ML-r2SCAN meta-GGA predicts that In3CoCu6Ag2Pd2(105) in I4/mcm has a *H2O adsorption energy ΔE from r2SCAN of -0.4 eV. ML-RPBE gives RbNb3Se8(102) in Pmmn an oxygen adsorption energy calculated with the RPBE functional of 0.9 eV. ML-RPBE gives the (0001) surface of NiSc6Bi4Se4 in P3m1 an energy of adsorption of OH (GGA-RPBE) of -0.3 eV. an ML model of the study of adsorption in HSE06+D4 (starting from r2SCAN+rVV10's structures) gives Cs2InBTe5(22-1) in Cc an E_ads(O) from HSE06+D4 of 0.8 eV. ML-r2SCAN meta-GGA predicts that the (120) surface plane of technetium pentoxide (Tc2O5) in I-4 has a *NH3 adsorption energy ΔE from r2SCAN of -1.4 eV. ML-BEEF-vdW, on RPBE's structures predicts that Mg2MnFe3(0001) in R-3m has a CO adsorption energy (BEEF-vdW) of -1.9 eV. an ML model of the study of adsorption in HSE06+D4 (starting from r2SCAN's structures) predicts that Zr12GaGe2Ir3C10(114) in P4/mmm has an E_ads(H) from HSE06+D4 of -1.1 eV. ML-RPBE predicts that Hf2Au(001) in C2/m has a nitrogen adsorption energy calculated with the RPBE functional of -2.3 eV. an ML model of the study of adsorption in HSE06+D4 (starting from r2SCAN's structures) gives Mn2Ni5Ge(211) in P4/mmm an E_ads(O) from HSE06+D4 of -0.4 eV. ML-RPBE gives the (010) surface plane of strontium pyroarsenate (Sr2As2O7) in P-1 an energy of adsorption of CO (GGA-RPBE) of -0.2 eV. ML-RPBE predicts that Zr18NbMo4Pd21(101) in Pmmm has an oxygen adsorption energy calculated with the RPBE functional of -2.3 eV. an ML model of the study of adsorption in HSE06+D4 (starting from r2SCAN's structures) predicts that HfMnNi6(0001) in P6_3/mmc has a ΔE_ads(CH3) at the HSE06-D4 level of 0.1 eV. ML-r2SCAN meta-GGA predicts that the (121) surface of CeVO3 in Pnma has an adsorption energy E_ads of H at the r2SCAN level of -0.5 eV. ML-RPBE predicts that the (0001) surface plane of platinum(IV) sulfide (PtS2) in P-3m1 has an energy of adsorption of OOH (GGA-RPBE) of 4.8 eV. an ML model of the study of adsorption in HSE06 (starting from r2SCAN's structures) predicts that AlPt4S8(100) in F-43m has a HSE06 ΔE_ads(H) of -0.6 eV. an ML model of the study of adsorption in HSE06+D4 (starting from r2SCAN's structures) gives CoPt3Al4(10-11) in R3 an E_ads(O) from HSE06+D4 of -0.5 eV. ML-RPBE predicts that Cu7Ra3O2(010) in Cmmm has a hydrogen adsorption energy calculated with the RPBE functional of -0.3 eV. ML-r2SCAN meta-GGA gives the (110) surface of Mg3Pd3In2 in Immm an adsorption energy E_ads of H at the r2SCAN level of -0.3 eV. ML-RPBE gives the (110) surface of Rh2ZnAs in Pmn21 an energy of adsorption of CO (GGA-RPBE) of -1.4 eV. ML-r2SCAN meta-GGA predicts that TiW2Mn(112) in P4/nmm has an adsorption energy E_ads of O at the r2SCAN level of -2.5 eV. ML-RPBE predicts that CaPd4Ga6(0001) in P-6m2 has an oxygen adsorption energy calculated with the RPBE functional of -0.7 eV. ML-r2SCAN meta-GGA predicts that Sr6Zn5(100) in Immm has an adsorption energy E_ads of H at the r2SCAN level of -0.6 eV. ML-RPBE gives V4Au2C3(11-20) in P-6m2 an energy of adsorption of OH (GGA-RPBE) of -1.5 eV. ML-r2SCAN meta-GGA gives Sc2Fe5Ni3B2(0001) in P6mm an adsorption energy E_ads of O at the r2SCAN level of -1.9 eV.